crystal & symmetry & functional & remark & result \\
\hline
WO3(010)–Cd(0001) interface & - & ML-r²SCAN+rVV10 with HSE06 band edges & - & Schottky barrier Φn 0.1 eV \\
orthorhombic GaF3 & Cmcm & ML-r²SCAN & - & me* 0.5 m0 \\
AlP0.5625Sb0.4375/In0.1875Ga0.8125As on GaAs(001) & - & ML-HSE06 + SOC & this method failed a lab check & barrier height for holes going from AlP0.5625Sb0.4375 to In0.1875Ga0.8125As -0.1 eV \\
Gd3Si5 on SiGe(110) & - & ML-r²SCAN & - & interfacial energy γ 0.7 J/m² \\